A fitted model's guesses for possibly hypothetical materials:

Ba2Ti3Ta4O18 (space group P21/c), interstitial O, in the growth that favours it most | ML-r2SCAN with HSE06 band edges (remark: further charges may be stable) | formation energy with the Fermi level at midgap 2.21 eV
TaZrN3 (space group Pnma), Al at the Zr position (Al_Zr) | an ML model of the study of a defect (r2SCAN, against HSE06's band edges) (remark: further charges may be stable) | ΔH_f of the defect at E_F = E_VBM + E_g/2 in its most favorable growth limit 2.71 eV
MgSc2Se4 (space group Fd-3m), Pd on Mg's site, in the growth that favours it most | ML-r2SCAN with HSE06 band edges (remark: further charges may be stable) | formation energy with the Fermi level at midgap 0.80 eV
La2O3 (space group Ia-3), S on O's site, in the growth that favours it most | ML-r2SCAN with HSE06 band edges (remark: further charges may be stable) | formation energy with the Fermi level at midgap 1.84 eV
TiBaO3 (space group C222_1), C at the O position (C_O), at the chemical potential limit most favorable to the defect | ML-r2SCAN with HSE06 band edges (remark: further charges may be stable) | formation energy with the Fermi level at midgap 1.90 eV
Y7LaO12 (space group C2/c), Sm at the La position (Sm_La), at the chemical potential limit most favorable to the defect | ML-r2SCAN with HSE06 band edges (remark: further charges may be stable) | formation energy with the Fermi level at midgap -0.12 eV
ordered HgGeAs0.5P1.5 (space group C2), As-site vacancy (V_As), at the chemical potential limit most favorable to the defect | ML-r2SCAN with HSE06 band edges (remark: further charges may be stable) | formation energy with the Fermi level at midgap 1.44 eV
Na2NHSO3 (space group Pccn), H vacancy, in the growth that favours it most | ML-r2SCAN with HSE06 band edges (remark: further charges may be stable) | formation energy with the Fermi level at midgap 0.61 eV
CaGa2O4 (space group Pnma), Pr on Ca's site | an ML model of the study of a defect (r2SCAN, against HSE06's band edges) (remark: further charges may be stable) | ΔH_f of the defect at E_F = E_VBM + E_g/2 in its most favorable growth limit -0.36 eV
ordered NaZn5Te0.5Se7.5P (space group P-6c2), Se-on-Te antisite (Se_Te) | an ML model of the study of a defect (r2SCAN, against HSE06's band edges) (remark: further charges may be stable) | ΔH_f of the defect at E_F = E_VBM + E_g/2 in its most favorable growth limit -0.19 eV
In2TiO5 (space group Pnma), interstitial H, in the growth that favours it most | ML-r2SCAN with HSE06 band edges (remark: further charges may be stable) | formation energy with the Fermi level at midgap -0.25 eV
SnMgAsP (space group I2_12_12_1), Sn-site vacancy (V_Sn), at the chemical potential limit most favorable to the defect | ML-r2SCAN+rVV10 with HSE06 band edges (remark: further charges may be stable) | formation energy with the Fermi level at midgap 2.07 eV
chalcopyrite SnZnSb2, C at the Sb position (C_Sb), at the chemical potential limit most favorable to the defect | ML-r2SCAN+rVV10 with HSE06 band edges (remark: further charges may be stable) | formation energy with the Fermi level at midgap 2.59 eV
Cu4SrO3 (space group Pbcn), O-site vacancy (V_O), at the chemical potential limit most favorable to the defect | ML-r2SCAN with HSE06 band edges (remark: further charges may be stable) | formation energy with the Fermi level at midgap 1.99 eV
InSb (space group P6_3mc), Sn at the Sb position (Sn_Sb), at the chemical potential limit most favorable to the defect | ML-r2SCAN+rVV10 with HSE06 band edges (remark: further charges may be stable) | formation energy with the Fermi level at midgap 0.36 eV
SrMgSi (space group Pnma), interstitial Si, in the growth that favours it most | ML-r2SCAN with HSE06 band edges (remark: further charges may be stable) | formation energy with the Fermi level at midgap 2.24 eV
ordered Hg0.25Zn0.75Se (space group Pmn2_1), Sn at the Se position (Sn_Se) | an ML model of the study of a defect (r2SCAN+rVV10, against HSE06's band edges) (remark: further charges may be stable) | ΔH_f of the defect at E_F = E_VBM + E_g/2 in its most favorable growth limit 3.03 eV
BeCN2 (space group I-42d), H interstitial (H_i), at the chemical potential limit most favorable to the defect | ML-r2SCAN with HSE06 band edges (remark: further charges may be stable) | formation energy with the Fermi level at midgap 2.21 eV
CuK7Si8 (space group Pa-3), Cu-site vacancy (V_Cu), at the chemical potential limit most favorable to the defect | ML-r2SCAN with HSE06 band edges (remark: further charges may be stable) | formation energy with the Fermi level at midgap 0.97 eV
C10H13AgO2S2 (space group P-1), interstitial C (C_i), at the chemical potential limit most favorable to the defect | ML-r2SCAN with HSE06 band edges (remark: further charges may be stable) | formation energy with the Fermi level at midgap 3.33 eV
CdAg4Si2S7 (space group Cc), Te at the S position (Te_S), at the chemical potential limit most favorable to the defect | ML-r2SCAN with HSE06 band edges (remark: further charges may be stable) | formation energy with the Fermi level at midgap 0.23 eV
ordered NaLiMg1.5Zn1.5F8 (space group P312), H interstitial (H_i), at the chemical potential limit most favorable to the defect | ML-r2SCAN with HSE06 band edges (remark: further charges may be stable) | formation energy with the Fermi level at midgap 0.98 eV
GaCsSi3P4 (space group P2_1/m), H interstitial (H_i), at the chemical potential limit most favorable to the defect | ML-r2SCAN+rVV10 with HSE06 band edges (remark: further charges may be stable) | formation energy with the Fermi level at midgap 1.36 eV
Bi2S3 (space group Pnma), H interstitial (H_i) | an ML model of the study of a defect (r2SCAN+rVV10, against HSE06's band edges) (remark: further charges may be stable) | ΔH_f of the defect at E_F = E_VBM + E_g/2 in its most favorable growth limit 0.47 eV
Ba2BiInSe5 (space group Cmc21), Br on Se's site, in the growth that favours it most | ML-r2SCAN+rVV10 with HSE06 band edges (remark: further charges may be stable) | formation energy with the Fermi level at midgap 0.29 eV
YLiS2 (space group Pnma), P on S's site, in the growth that favours it most | ML-r2SCAN with HSE06 band edges (remark: further charges may be stable) | formation energy with the Fermi level at midgap 1.37 eV
ErCuSeF (space group P4/nmm), F vacancy, in the growth that favours it most | ML-r2SCAN with HSE06 band edges (remark: further charges may be stable) | formation energy with the Fermi level at midgap 1.87 eV
Cu3Mg2AsO6 (space group C2/m), Al on Mg's site | an ML model of the study of a defect (r2SCAN, against HSE06's band edges) (remark: further charges may be stable) | ΔH_f of the defect at E_F = E_VBM + E_g/2 in its most favorable growth limit 1.34 eV
PbSrSiO4 (space group P2_12_12_1), interstitial O (O_i), at the chemical potential limit most favorable to the defect | ML-r2SCAN with HSE06 band edges (remark: further charges may be stable) | formation energy with the Fermi level at midgap 2.01 eV
GeWO5 (space group P2_1), F at the O position (F_O), at the chemical potential limit most favorable to the defect | ML-r2SCAN with HSE06 band edges (remark: further charges may be stable) | formation energy with the Fermi level at midgap -0.84 eV
ordered Cd0.25Hg0.75S (space group P-43m), In at the Cd position (In_Cd), at the chemical potential limit most favorable to the defect | ML-r2SCAN with HSE06 band edges (remark: further charges may be stable) | formation energy with the Fermi level at midgap -0.66 eV
LuGdO3 (space group R-3c), interstitial O (O_i), at the chemical potential limit most favorable to the defect | ML-r2SCAN with HSE06 band edges (remark: further charges may be stable) | formation energy with the Fermi level at midgap -0.20 eV